Machine-learning estimates, not calculations

formula	method	remark	work of separation [J m-2]
orthorhombic NiGe(101)/hexagonal Sc₅Ge₃(0001) interface	ML-estimated r2SCAN+rVV10	-	3.04
P63/mmc Ta2GaC(0001) on R-3m RbLaSe2(0001)	ML-estimated r2SCAN+rVV10	this method failed a lab check: work of separation	0.48
hcp Os(101̄1)/hexagonal CaAgAs(101̄0) interface	ML-estimated r2SCAN+rVV10	this method failed a lab check: work of separation	3.03
Al(001)–VC(110) interface	ML-estimated r2SCAN+rVV10	this method has passed no lab check, and failed one on pairs that react	3.65